Compound & Symmetry & Theory & Spin-splitting coefficient α$_{CB}$ [eV Å] \\
\hline
FrInRhF6 & Cm & ML-r²SCAN+SOC & 0.0859 \\
Co(NH$_3$)$_6$(SeCN)I$_2$ & #12 & ML-r²SCAN+SOC & 0.0000 \\
TbMg$_3$P$_3$ & #148 & ML-r²SCAN+SOC & 0.0000 \\
BaSiF$_6$ & #148 & ML-r²SCAN+SOC & 0.0000 \\
RuTe$_8$I$_2$ & #15 & ML-r²SCAN+SOC & 0.0000 \\
RbLiTiSe$_3$ & #15 & ML-r²SCAN+SOC & 0.0000 \\
KBeSb & P63/mmc & ML-r²SCAN+SOC & 0.0000 \\
Li4CO4 & Cmcm & ML-r²SCAN+SOC & 0.0000 \\
HfMo$_2$O$_8$ & #12 & ML-r²SCAN+SOC & 0.0000 \\
C2H8Cl6CuNZr & P21/c & ML-r²SCAN+SOC & 0.0000 \\
NaAgSn$_2$F$_6$ & #2 & ML-r²SCAN+SOC & 0.0000 \\
LiSrTa$_2$O$_6$F & #74 & ML-r²SCAN+SOC & 0.0000 \\
GeAs2O7 & R-3c & ML-r²SCAN+SOC & 0.0000 \\
HfNb$_2$O$_7$ & #46 & ML-r²SCAN+SOC & 0.0857 \\
K2Pb2USe6 & C2/m & ML-r²SCAN+SOC & 0.0000 \\
Rb$_3$Y$_2$BiSe$_6$ & #12 & ML-r²SCAN+SOC & 0.0000 \\
RaCa$_3$As$_8$ & #113 & ML-r²SCAN+SOC & 0.0883 \\
Ca$_2$SnTe$_3$ & #71 & ML-r²SCAN+SOC & 0.0000 \\
TlSbO$_3$ & #12 & ML-r²SCAN+SOC & 0.0000 \\
Zn$_4$Hg$_8$As$_3$Se$_6$Cl$_3$ & #1 & ML-r²SCAN+SOC & 0.1845 \\
KCd2AlTe4 & P21/c & ML-r²SCAN+SOC & 0.0010 \\
Au2As3Xe2F19 & P-1 & ML-r²SCAN+SOC & 0.0000 \\
C21H16AsNO & P-1 & ML-r²SCAN+SOC & 0.0000 \\
Ba$_6$CaMg$_2$P$_6$ & #9 & ML-r²SCAN+SOC & 0.0681 \\